Surrogate-model predictions

{"formula": "hexagonal Co(10-11) on a cubic YIr2(111) substrate", "xc": "ML-r2SCAN+rVV10", "work per unit area to separate the interface into two free surfaces [J m⁻²]": 3.58}
{"formula": "body-centered tetragonal In(110) on a rhombohedral Fe2O3(01-12) substrate", "xc": "ML-r2SCAN+rVV10", "remark": "this method failed a lab check: work of separation", "work per unit area to separate the interface into two free surfaces [J m⁻²]": 0.93}
{"formula": "P4/nmm ZrS(001) on Im-3m Na(100)", "xc": "ML-r2SCAN+rVV10", "work per unit area to separate the interface into two free surfaces [J m⁻²]": 0.5}
{"formula": "Fdd2 Sr3P4(110) on I-42d CdSnP2(100)", "xc": "ML-r2SCAN+rVV10", "work per unit area to separate the interface into two free surfaces [J m⁻²]": 1.01}